Estimated by a model fitted to DFT

| Formula | Theory | Remark | Interfacial work of separation [J/m2] |
|---|---|---|---|
| I4/mmm Sr3Ti2O7(001) on Pa-3 FeS2(100) | ML-estimated r2SCAN+rVV10 | - | 0.75 |
| Rh(111) on MnP-type PtSi(210) | ML-estimated r2SCAN+rVV10 | this method has passed no lab check, and failed one on pairs that react | 3.55 |